Calculated results with some random noise added

[approximate HSE06] 4H-SiC, Cl on C's site next to interstitial C (remark: Cl_C–C_i(+1) has rearranged away from the named sites; Cl_C–C_i(0) has rearranged away from the named sites): +1/0 thermodynamic level (from VBM) = 2.96 eV
[approximate HSE06] alpha-quartz SiO2 (P3221), nearest-neighbour pair of C occupying one O site and Ga at a site normally held by Si (remark: C_O–Ga_Si(+3) can rearrange into a lower defect; C_O–Ga_Si(+3) may not be converged; C_O–Ga_Si(+1) has rearranged away from the named sites; C_O–Ga_Si can rearrange into a lower defect; the host may rearrange around C_O–Ga_Si(+3)): E(+3/+1) − E_VBM = 1.63 eV
[approximate HSE06] monoclinic HfO2, N replacing an O atom next to interstitial F (remark: N_O–F_i(+2) can rearrange into a lower defect; the host may rearrange around N_O–F_i(+2); N_O–F_i(0) can rearrange into a lower defect; N_O–F_i can rearrange into a lower defect): thermodynamic +2/0 level above the valence band = 1.6 eV
[approximate HSE06] wurtzite AlN, Ge on Al's site next to S on N's site: ε(+2/0) above the valence band maximum = 3.87 eV